Estimated by a model fitted to DFT

Sr (001) on N-terminated Ti3AlN (111) (antiperovskite structure) was studied in ML-estimated r2SCAN+rVV10 (remark: this method has passed no lab check, and failed one on pairs that react), where its work of interfacial separation per unit area equals 1.8 J/m^2.

a film of orthorhombic HfGe2 (010) on hexagonal NbN (10-12) was studied in ML-estimated r2SCAN+rVV10, where its interface separation energy equals 3.6 J/m^2.

Be (0001) on Al-terminated Nb2AlC (0001) (211 MAX structure) was studied in ML-estimated r2SCAN+rVV10 (remark: this method has passed no lab check, and failed one on pairs that react), where its work of interfacial separation per unit area equals 2.7 J/m^2.

Ce (001) on ZrC (110) (rock salt structure) was studied in ML-estimated r2SCAN+rVV10 (remark: this method has passed no lab check, and failed one on pairs that react), where its work of interfacial separation per unit area equals 3.7 J/m^2.

a film of orthorhombic ScGe2 (021) on hexagonal Re (10-11) was studied in ML-estimated r2SCAN+rVV10, where its interface separation energy equals 4.1 J/m^2.

Within ML-estimated r2SCAN+rVV10, a film of hexagonal C (0001) on cubic Pd13Te3 (100) is found to have an interface separation energy of 0.7 J/m^2.

a film of hexagonal LiPd (10-11) on cubic TbAs (100) was studied in ML-estimated r2SCAN+rVV10, where its interface separation energy equals 1.8 J/m^2.

Within ML-estimated r2SCAN+rVV10, Pt(001) on Y2Si2O7(111) (thortveitite structure) (remark: this method failed a lab check: a work of adhesion's change between two substrates) is found to have a work of interfacial separation per unit area of 1 J/m^2.

Pm-3m ZrRh3(100) on Fm-3m ThGe(100) was studied in ML-estimated r2SCAN+rVV10, where its interface separation energy equals 3.9 J/m^2.

Within ML-estimated r2SCAN+rVV10, a film of cubic HfIr3 (100) on rhombohedral CuGaO2 (01-12) (remark: this method failed a lab check: work of separation) is found to have an interface separation energy of 2.3 J/m^2.

Within ML-estimated r2SCAN+rVV10, I-42d CuBS2(101) on I4/mmm Ca4As2O(001) is found to have an interface separation energy of 1.4 J/m^2.

Within ML-estimated r2SCAN+rVV10, a film of cubic PrHg (100) on cubic Au (100) is found to have an interface separation energy of 3 J/m^2.